Surrogate-model predictions

Calculations on tetragonal LaOBr (001) on top of rhombohedral Ba2BiSbO6 (11-20) with ML-estimated r²SCAN+rVV10 yield a work of separation of 0.29 J m⁻².
With ML-estimated r²SCAN+rVV10, we obtain for P42/nmc ZrO2(101) on P-6m2 GaSe(0001) a work of separation of 0.48 J m⁻².
With ML-estimated r²SCAN+rVV10, we obtain for tetragonal Sn (101) on top of tetragonal PaAs2 (001) a work of separation of 1 J m⁻².
With ML-estimated r²SCAN+rVV10, we obtain for trigonal PtSe2 (0001) on top of rhombohedral InF3 (0001) (remark: this method failed a lab check: work of separation) a work of separation of 0.19 J m⁻².
With ML-estimated r²SCAN+rVV10, we obtain for orthorhombic Ag3Sn (001) on top of α-Bi2Ti4O11 (100) (remark: this method failed a lab check: work of separation) a work of separation of 0.31 J m⁻².
Calculations on Al3Sc(111) on NbC(110) (rock salt structure) with ML-estimated r²SCAN+rVV10 (remark: this method has passed no lab check, and failed one on pairs that react) yield a work of separation of 3.44 J m⁻².
With ML-estimated r²SCAN+rVV10, we obtain for fcc Pt (100) on top of orthorhombic Fe3Al2Si4 (021) a work of separation of 4.98 J m⁻².
Calculations on Re (0001) bonded to Sr-terminated orthorhombic perovskite-type SrSnO3 (010) with ML-estimated r²SCAN+rVV10 (remark: this method failed a lab check: a work of adhesion's change between two substrates) yield a work of separation of 1.05 J m⁻².
Calculations on hexagonal Zr5Ge3 (0001) on top of orthorhombic SrSi6N8 (010) with ML-estimated r²SCAN+rVV10 (remark: this method failed a lab check: work of separation) yield a work of separation of 2.1 J m⁻².
Calculations on Sn(100) on LaGaO3(100) (orthorhombic perovskite structure) with ML-estimated r²SCAN+rVV10 (remark: this method failed a lab check: a work of adhesion's change between two substrates) yield a work of separation of 0.8 J m⁻².
Calculations on fcc Pt (111) on top of α-Ti3AlC2 (0001) with ML-estimated r²SCAN+rVV10 yield a work of separation of 5.98 J m⁻².
Calculations on Fm-3m Cu(100) on I-42d MgGeP2(110) with ML-estimated r²SCAN+rVV10 (remark: this method failed a lab check: work of separation) yield a work of separation of 1.92 J m⁻².